Machine-learning estimates, not calculations

At the estimated HSE06 level, the (Cu_i + P_O) complex in disilicon dinitride oxide (space group Cmc21) shows a binding energy (P_O (q = -1) + Cu_i (q = +1) -> (P_O–Cu_i) (q = 0), positive means attraction) of 1.64 eV.

According to ML-estimated HSE06, the (Ti_Ge + C_Ge) complex in alpha-quartz germanium oxide (space group P3121) has a binding energy (Fermi level at the conduction band minimum, positive means attraction) of 0.22 eV.

According to ML-HSE06, the (Li_Ga + La_Ga) complex in gallium(III) arsenide has a binding energy (neutral defects, positive means attraction) of 0.41 eV.

At the surrogate HSE06 level, Ag on Al's site next to Li on Al's site in α-Al2O3 (space group R-3c) shows a binding energy (Ag_Al (q = 0) + Li_Al (q = +1) -> (Ag_Al–Li_Al) (q = +1), positive means attraction) of 0.92 eV.

At the ML-estimated HSE06 level, the (H_i + Ba_Al) complex in aluminium nitride shows a binding energy (Ba_Al (q = -1) + H_i (q = -1) -> (Ba_Al–H_i) (q = -2), positive means attraction) of -0.18 eV.

At the estimated HSE06 level, the (H_i + Na_Zr) complex in hafnium zirconate (space group Pc) (an ordered alloy) shows a binding energy (Na_Zr (q = -3) + H_i (q = +1) -> (Na_Zr–H_i) (q = -2), positive means attraction) of 1.04 eV.

At the ML-predicted HSE06 level, Ca on Si's site next to Mg on Si's site in alpha-quartz SiO2 (space group P3221) shows a binding energy (Ca_Si (q = 0) + Mg_Si (q = 0) -> (Ca_Si–Mg_Si) (q = 0), positive means attraction) of 3.9 eV.

According to ML-estimated HSE06, the (Sn_Zn + Fe_Zn) complex in zinc(II) oxide has a binding energy (neutral defects, positive means attraction) of 0.17 eV.

According to ML-predicted HSE06, the (N_i + Cu_i) complex in carbon (space group Fd-3m) has a binding energy (Cu_i (q = +1) + N_i (q = 0) -> (Cu_i–N_i) (q = +1), positive means attraction) of 1.58 eV.

According to ML-HSE06, the (Zr_Mo + Re_Mo) complex in 2H-molybdenum(IV) sulfide (space group P63/mmc) has a binding energy (Fermi level at the conduction band minimum, positive means attraction) of 0.38 eV.

At the surrogate HSE06 level, the (Te_N + Cd_Si) complex in beta-trisilicon tetranitride (space group P63/m) shows a binding energy (neutral defects, positive means attraction) of 6.29 eV.

According to ML-HSE06, the (K_i + F_i) complex in monoclinic hafnium dioxide has a binding energy (neutral defects, positive means attraction) of 4.96 eV.

At the ML-HSE06 level, the (Sc_Ce + Cl_O) complex in cubic cerium(IV) oxide shows a binding energy (neutral defects, positive means attraction) of 3.69 eV.

According to estimated HSE06, the (Sb_Mg + F_O) complex in magnesia has a binding energy (F_O (q = +1) + Sb_Mg (q = -1) + e⁻ -> (F_O–Sb_Mg) (q = -1), positive means attraction) of 1.51 eV.

According to ML-estimated HSE06, Na on Ca's site next to interstitial Ni in CaF2 (space group Fm-3m) has a binding energy (neutral defects, positive means attraction) of 4.89 eV.

According to ML-HSE06, the (Ti_B + C_B) complex in hexagonal boron nitride has a binding energy (neutral defects, positive means attraction) of 0.87 eV.

According to surrogate HSE06, interstitial Co next to interstitial Mn in diamond cubic Si (space group Fd-3m) has a binding energy (Co_i (q = 0) + Mn_i (q = 0) -> (Co_i–Mn_i) (q = 0), positive means attraction) of 0.75 eV.

At the ML-predicted HSE06 level, the (Mn_i + Cu_Ti) complex in anatase (titania) shows a binding energy (Cu_Ti (q = -3) + Mn_i (q = 0) -> (Cu_Ti–Mn_i) (q = -3), positive means attraction) of 0.6 eV.

According to ML-estimated HSE06, the (La_Ga + F_O) complex in β-gallia (space group C2/m) has a binding energy (Fermi level at the conduction band minimum, positive means attraction) of 0.25 eV.

According to estimated HSE06, the (Mn_i + V_Si) complex in zircon-type hafnium orthosilicate has a binding energy (V_Si (q = 0) + Mn_i (q = +3) -> (V_Si–Mn_i) (q = +3), positive means attraction) of 4.18 eV.

At the ML-predicted HSE06 level, the (P_Ga + Be_Ga) complex in indium gallium zinc oxide (space group P2/m) (an ordered alloy) shows a binding energy (Be_Ga (q = -1) + P_Ga (q = +2) -> (Be_Ga–P_Ga) (q = +1), positive means attraction) of 0.93 eV.

At the ML-HSE06 level, the (Sc_Ga + Ca_Ga) complex in gallium(III) nitride shows a binding energy (Ca_Ga (q = -1) + Sc_Ga (q = 0) -> (Ca_Ga–Sc_Ga) (q = -1), positive means attraction) of 0 eV.

According to ML-predicted HSE06, the (Te_As + P_As) complex in aluminium arsenide has a binding energy (P_As (q = 0) + Te_As (q = +1) -> (P_As–Te_As) (q = +1), positive means attraction) of 0.04 eV.

According to ML-estimated HSE06, the (Br_Ge + Ba_Si) complex in zinc-blende SiGe (an ordered alloy) has a binding energy (Fermi level in the middle of the gap, positive means attraction) of 2.42 eV.